Properties predicted by machine learning

We ran an ML model of a dielectric-dependent hybrid with spin–orbit coupling on a SrZrO₃/La₀.₅Bi₀.₅ScO₃ heterostructure, strained to Ba₀.₅Pb₀.₅Hf₀.₇₅Sn₀.₂₅O₃ (001) (remark: this method failed a lab check) and found that its valence band lineup (SrZrO₃ measured from La₀.₅Bi₀.₅ScO₃) is -1.11 eV.

When a K₀.₅Ag₀.₅NbO₃/KNbO₃ heterostructure, strained to PrScO₃ (001) is calculated with an ML model of a dielectric-dependent hybrid with spin–orbit coupling (remark: this method failed a lab check), the valence band lineup (K₀.₅Ag₀.₅NbO₃ measured from KNbO₃) is 0.19 eV.

We ran an ML model of a dielectric-dependent hybrid with spin–orbit coupling on a Ba₀.₅Pb₀.₅Zr₀.₂₅Hf₀.₇₅O₃/BaTi₀.₇₅Ge₀.₂₅O₃ heterostructure, strained to SrHfO₃ (001) (remark: this method failed a lab check) and found that its valence band lineup (Ba₀.₅Pb₀.₅Zr₀.₂₅Hf₀.₇₅O₃ measured from BaTi₀.₇₅Ge₀.₂₅O₃) is 0.20 eV.

We ran an ML model of a dielectric-dependent hybrid with spin–orbit coupling on a β-In₀.₅Ga₁.₅O₃/β-Al₀.₂₅In₀.₂₅Ga₁.₅O₃ heterostructure, strained to β-Ga₂O₃ (2̄01) (remark: this method failed a lab check) and found that its valence band lineup (β-In₀.₅Ga₁.₅O₃ measured from β-Al₀.₂₅In₀.₂₅Ga₁.₅O₃) is 0.20 eV.

When β-Al1.5Ga0.5O3/β-Al1.5In0.5O3 on β-AlIn0.25Ga0.75O3(−201) is calculated with an ML model of a dielectric-dependent hybrid with spin–orbit coupling (remark: this method failed a lab check), the valence band lineup (β-Al₁.₅Ga₀.₅O₃ measured from β-Al₁.₅In₀.₅O₃) is -0.35 eV.

When β-Al1.25Ga0.75O3/β-Al0.5Ga1.5O3 on β-Ga2O3(−201) is calculated with an ML model of a dielectric-dependent hybrid with spin–orbit coupling (remark: this method failed a lab check), the valence band lineup (β-Al₁.₂₅Ga₀.₇₅O₃ measured from β-Al₀.₅Ga₁.₅O₃) is -0.24 eV.

We ran an ML model of a dielectric-dependent hybrid with spin–orbit coupling on a Sr₀.₅Ca₀.₅HfO₃/BaSn₀.₂₅Ti₀.₇₅O₃ heterostructure, strained to La₀.₅Bi₀.₅In₀.₅Y₀.₅O₃ (001) (remark: this method failed a lab check) and found that its valence band lineup (Sr₀.₅Ca₀.₅HfO₃ measured from BaSn₀.₂₅Ti₀.₇₅O₃) is -0.57 eV.

We ran an ML model of a dielectric-dependent hybrid with spin–orbit coupling on KTa0.5Sb0.5O3/SrZrO3 on LaGaO3(001) (remark: this method failed a lab check) and found that its valence band lineup (KTa₀.₅Sb₀.₅O₃ measured from SrZrO₃) is -0.32 eV.